| compound | space group | case | functional | remark | result |
|---|---|---|---|---|---|
| YAlN2 | Pmc21 | (111) surface, from the bulk band edges | ML-DFT-r2SCAN | - | valence band maximum below the vacuum level 3.64 eV |
| Ca$_{3}$AsN(100)/trigonal Si$_{3}$N$_{4}$(10$\bar{1}$0) junction | - | - | ML-r2SCAN+rVV10 with HSE06 band edges | - | valence band offset (Ca$_{3}$AsN relative to Si$_{3}$N$_{4}$) 2.24 eV |
| P-62m TaN(10-10) on R-3m RbErS2(10-11) | - | - | ML-r2SCAN+rVV10 | this method failed a lab check | work per unit area to separate the interface into two free surfaces 1.31 J m-2 |
| amorphous Si44Al27Ta24Ti5 oxide | - | - | an ML model of a learned potential | - | mass density ρ$_{m}$ 3.57 g cm⁻³ |
| a-Ga$_{11}$As$_{8}$Te$_{81}$ | - | - | an ML model of a learned potential | - | mass density ρ$_{m}$ 5.57 g cm⁻³ |
| Ni$_{2}$Si(100)/Ca$_{4}$As$_{2}$O(001) | - | - | ML-r2SCAN+rVV10 with HSE06 band edges | this method failed a lab check | n-type barrier height 0.85 eV |
| monoclinic V$_{3}$O$_{7}$ | C2/c, monoclinic | - | ML-r2SCAN+U | without LO-TO splitting | highest phonon wavenumber at q = 0 (without LO–TO splitting) 1034 cm^-1 |
| amorphous 83.2ZrO$_{2}$-13.2ZnO-1.5Nb$_{2}$O$_{5}$-2TeO$_{2}$ (mol%) | - | - | ML-r2SCAN with HSE06's shift | a learned potential made the glass; this method failed a lab check | estimated Tauc bandgap E$_{g}$ 4.75 eV |
| monoclinic Fr$_{3}$TlBr$_{4}$ | P2/c, monoclinic | - | ML-r2SCAN+rVV10 | - | effective mass of a hole (m*$_{h}$) 3.7 m_0 |
| tetragonal SrAg$_{2}$SeTe | I4cm, tetragonal | - | ML-DFT-HSE06 | - | estimated E$_{gap}$ 1.41 eV |
| PbHfO$_{3}$/Ba$_{0.5}$Sr$_{0.5}$ZrO$_{3}$ heterostructure grown on KNbO$_{3}$(001) | - | - | an ML model of a dielectric-dependent hybrid+SOC | this method failed a lab check | conduction band offset (Ba$_{0.5}$Sr$_{0.5}$ZrO$_{3}$ relative to PbHfO$_{3}$) 1.37 eV |
| Fe4Pt | I4/m | (101) surface | ML-DFT-r2SCAN | - | WF 4.08 eV |
| FeAl | P21/c | (10-2) surface | ML-DFT-r2SCAN | - | WF 4.34 eV |
| trigonal Ba$_{2}$Ta$_{3}$O$_{9}$ | P$\bar{3}$m1, trigonal | - | ML-DFT-r2SCAN | - | bulk modulus K 202 GPa |
| orthorhombic BaCa$_{2}$Mn$_{3}$Si$_{3}$S$_{12}$ | Pmn2$_{1}$, orthorhombic | - | ML-DFT-r2SCAN | - | electron effective mass 3.1 m_0 |
| monoclinic K$_{12}$BeZn$_{3}$O$_{8}$F$_{8}$ | Cm, monoclinic | - | ML-DFT-HSE06 | - | estimated E$_{gap}$ 3.47 eV |
| orthorhombic LiTl$_{2}$MnBr$_{5}$ | Cmc2$_{1}$, orthorhombic | - | ML-r2SCAN+rVV10 | - | electron effective mass 0.95 m_0 |
| R-3m Ba3Nb2O8(0001) on R-3c CaCO3(21-34) | - | - | ML-r2SCAN+rVV10 | this method failed a lab check | work per unit area to separate the interface into two free surfaces 0.87 J m-2 |
| SnO(001) on a TbNiSb(110) substrate | - | - | ML-r2SCAN+rVV10 | this method failed a lab check | work per unit area to separate the interface into two free surfaces 0.94 J m-2 |
| tetragonal In$_{31}$TaO$_{32}$ | I4mm, tetragonal | - | ML-DFT-r2SCAN | - | heat of formation -1.50 eV/atom |
| a-Si$_{0.76}$Ta$_{0.24}$O$_{1.788}$N$_{0.221}$ | - | - | an ML model of a learned potential | - | mass density ρ$_{m}$ 3.52 g cm⁻³ |
| monoclinic Na$_{2}$Cu$_{4}$F$_{9}$ | C2/c, monoclinic | - | ML-DFT-r2SCAN | - | heat of formation -2.03 eV/atom |
| orthorhombic SrZnBeN$_{2}$ | Fmmm, orthorhombic | - | ML-DFT-r2SCAN | - | heat of formation -0.77 eV/atom |
| orthorhombic Sr$_{2}$CuF$_{6}$ | Cmce, orthorhombic | - | ML-DFT-r2SCAN | - | electron effective mass 26.2 m_0 |